Surrogate-model predictions

| Compound | Space group | System | Theory | Remark | Result |
|---|---|---|---|---|---|
| ZnS | - | Be interstitial in charge state +2, zinc-blende | ML-estimated r2SCAN | - | migration barrier 0.78 eV |
| silicon | - | nearest-neighbour configuration of a single Pd atom replacing Si and the Si monovacancy | ML-HSE06 | - | pair binding energy for a Fermi level at the conduction band's bottom 2.95 eV |
| HfO2 | Pca21 | complex of Be at a site normally held by Hf and an interstitial N atom at nearest-neighbour separation | estimated HSE06 | shallow levels aren't counted | energy of the -2/-3 transition below the conduction band bottom 2.71 eV |
| 4H-SiC | P63mc | first-neighbour pair formed by an interstitial O atom and Au at a site normally held by C | surrogate HSE06 | shallow levels aren't counted | thermodynamic -1/-2 level above the valence band 2.81 eV |
| α-quartz SiO2 | P3221 | C at an O site next to interstitial O | ML-estimated HSE06 | shallow levels aren't counted | E_C − ε(-2/-4) 0.57 eV |
| rutile GeO2 | P42/mnm | first-neighbour pair formed by a single F interstitial and the Ni-on-Ge substitution | ML-HSE06 | - | neutral-state association energy 0.89 eV |
| wurtzite GaN | - | 1NN complex of the Cr interstitial with substitutional C on the Ga site | ML-HSE06 | shallow levels aren't counted | location of ε(+1/0) above the valence band edge 3.02 eV |
| beta-Ga2O3 | C2/m | 1NN complex of La occupying one Ga site with one Si atom in place of a host O atom | ML-estimated HSE06 | - | binding energy for E_F pinned at the host's own trapped hole's level 0.44 eV |
| Si2N2O | Cmc21 | Hf_Si substitutional defect paired with Se on the O sublattice at nearest-neighbour distance | ML-predicted HSE06 | - | stabilization energy of the pair in Hf_Si(-1) + Se_O(0) → Hf_Si–Se_O(-1) 0.68 eV |
| zircon, ZrSiO4 | - | complex of a Ga_Zr substitution and a N atom occupying an O site | ML-estimated HSE06 | - | defect-pair binding energy for Ga_Zr(-1) + N_O(+5) → Ga_Zr–N_O(+4) 3.24 eV |
| h-BN | P63/mmc | C on N's site next to In on B's site | surrogate HSE06 | - | binding energy (positive if they attract) (Fermi level at mid-gap) 0.41 eV |
| zinc-blende SiGe | - | C atom occupying a Si site paired with Cu on the Si site, an ordered alloy | ML-HSE06 | shallow levels aren't counted | ε(0/-1) − E_V 0.19 eV |